Machine-learning estimates, not calculations

Within ML-HSE06, an interstitial copper atom paired with indium substituting for gallium in beta-gallium oxide [C2/m] is found to have a binding energy (positive if they attract) (Fermi level at the conduction band's bottom) of 0.26 eV.
Yttrium substituting for aluminum paired with nickel substituting for aluminum in aluminum nitride (AlN) was studied in estimated HSE06, where its binding energy (positive if they attract) (Fermi level at the conduction band's bottom) equals 0.23 eV.